Estimates from a network trained on simulations

amorphous HfSiO4 with a ScZn metal gate was studied in ML-r2SCAN meta-GGA (remark: a learned potential made the glass; this method failed a lab check), where its effective work function equals 3.77 eV.

AuPd on amorphous Al2O3 with 7 O/nm² between them was studied in ML-r2SCAN meta-GGA (remark: a learned potential made the glass; this method failed a lab check), where its effective work function equals 6.49 eV.

Within ML-r2SCAN meta-GGA, amorphous HfO2 with a crystalline Ti3MoC4 metal gate, with 4.5 interfacial O atoms per nm² (remark: a learned potential made the glass; this method failed a lab check) is found to have an effective work function of 3.85 eV.

crystalline HfZrN2 on amorphous Al2O3 with 2 O/nm² between them was studied in ML-r2SCAN meta-GGA (remark: a learned potential made the glass; this method failed a lab check), where its effective work function equals 3.90 eV.

amorphous ZrO2 with a crystalline Ir3ZrN4 metal gate was studied in ML-r2SCAN meta-GGA (remark: a learned potential made the glass; this method failed a lab check), where its effective work function equals 4.27 eV.

amorphous ZrO2 with an Os3Mo metal gate was studied in ML-r2SCAN meta-GGA (remark: a learned potential made the glass; this method failed a lab check), where its effective work function equals 4.38 eV.

amorphous Al2O3 with a Ta3Mo metal gate, with 7 interfacial O atoms per nm² was studied in ML-r2SCAN meta-GGA (remark: a learned potential made the glass; this method failed a lab check), where its effective work function equals 4.34 eV.

Co3Zr on amorphous HfSiO4 with 2 O/nm² between them was studied in ML-r2SCAN meta-GGA (remark: a learned potential made the glass; this method failed a lab check), where its effective work function equals 4.26 eV.

amorphous SiO2 with a Nb3Re metal gate was studied in ML-r2SCAN meta-GGA (remark: a learned potential made the glass; this method failed a lab check), where its effective work function equals 3.90 eV.

Within ML-r2SCAN meta-GGA, crystalline Nb3Cr on amorphous Al2O3 with 7 O/nm² between them (remark: a learned potential made the glass; this method failed a lab check) is found to have an effective work function of 4.36 eV.

amorphous Al2O3 with a crystalline NiOs metal gate was studied in ML-r2SCAN meta-GGA (remark: a learned potential made the glass; this method failed a lab check), where its effective work function equals 4.91 eV.

crystalline Zr3ScN4 on amorphous HfSiO4 was studied in ML-r2SCAN meta-GGA (remark: a learned potential made the glass; this method failed a lab check), where its effective work function equals 3.66 eV.

Within ML-r2SCAN meta-GGA, amorphous Al2O3 with a crystalline NbZrC2 metal gate (remark: a learned potential made the glass; this method failed a lab check) is found to have an effective work function of 3.92 eV.

BaW on amorphous Al2O3 was studied in ML-r2SCAN meta-GGA (remark: a learned potential made the glass; this method failed a lab check), where its effective work function equals 3.27 eV.

Within ML-r2SCAN meta-GGA, amorphous ZrO2 with a Pt3Y metal gate (remark: a learned potential made the glass; this method failed a lab check) is found to have an effective work function of 4.41 eV.

Within ML-r2SCAN meta-GGA, amorphous HfO2 with an AgCd metal gate (remark: a learned potential made the glass; this method failed a lab check) is found to have an effective work function of 3.89 eV.

Within ML-r2SCAN meta-GGA, crystalline Ni3Ti on amorphous ZrO2 (remark: a learned potential made the glass; this method failed a lab check) is found to have an effective work function of 3.95 eV.

amorphous HfO2 with a Ta3Y metal gate was studied in ML-r2SCAN meta-GGA (remark: a learned potential made the glass; this method failed a lab check), where its effective work function equals 3.35 eV.

Co3Mo on amorphous SiO2 was studied in ML-r2SCAN meta-GGA (remark: a learned potential made the glass; this method failed a lab check), where its effective work function equals 4.23 eV.

amorphous HfO2 with a CrPb metal gate was studied in ML-r2SCAN meta-GGA (remark: a learned potential made the glass; this method failed a lab check), where its effective work function equals 4.18 eV.

amorphous SiO2 with a Ru3Hf metal gate was studied in ML-r2SCAN meta-GGA (remark: a learned potential made the glass; this method failed a lab check), where its effective work function equals 4.17 eV.

Within ML-r2SCAN meta-GGA, crystalline NbTaC2 on amorphous ZrO2 with 2 O/nm² between them (remark: a learned potential made the glass; this method failed a lab check) is found to have an effective work function of 4.58 eV.

Within ML-r2SCAN meta-GGA, amorphous HfO2 with a Nb3Y metal gate, with 7 interfacial O atoms per nm² (remark: a learned potential made the glass; this method failed a lab check) is found to have an effective work function of 3.44 eV.

amorphous Al2O3 with a Hf3Cu metal gate was studied in ML-r2SCAN meta-GGA (remark: a learned potential made the glass; this method failed a lab check), where its effective work function equals 3.70 eV.

Within ML-r2SCAN meta-GGA, crystalline TiVN2 on amorphous SiO2 (remark: a learned potential made the glass; this method failed a lab check) is found to have an effective work function of 3.71 eV.

Within ML-r2SCAN meta-GGA, crystalline PbRe on amorphous Al2O3 with 4.5 O/nm² between them (remark: a learned potential made the glass; this method failed a lab check) is found to have an effective work function of 4.63 eV.

amorphous Al2O3 with a crystalline Nb3ScC4 metal gate was studied in ML-r2SCAN meta-GGA (remark: a learned potential made the glass; this method failed a lab check), where its effective work function equals 4.01 eV.

amorphous HfSiO4 with a Pd3Tc metal gate was studied in ML-r2SCAN meta-GGA (remark: a learned potential made the glass; this method failed a lab check), where its effective work function equals 4.84 eV.

Within ML-r2SCAN meta-GGA, crystalline Zr3TiC4 on amorphous SiO2 (remark: a learned potential made the glass; this method failed a lab check) is found to have an effective work function of 3.99 eV.

amorphous ZrO2 with a crystalline Nb3Ta metal gate, with 2 interfacial O atoms per nm² was studied in ML-r2SCAN meta-GGA (remark: a learned potential made the glass; this method failed a lab check), where its effective work function equals 3.70 eV.

PtSc on amorphous Al2O3 was studied in ML-r2SCAN meta-GGA (remark: a learned potential made the glass; this method failed a lab check), where its effective work function equals 3.66 eV.

amorphous ZrO2 with a crystalline Al3NbN4 metal gate, with 2 interfacial O atoms per nm² was studied in ML-r2SCAN meta-GGA (remark: a learned potential made the glass; this method failed a lab check), where its effective work function equals 3.63 eV.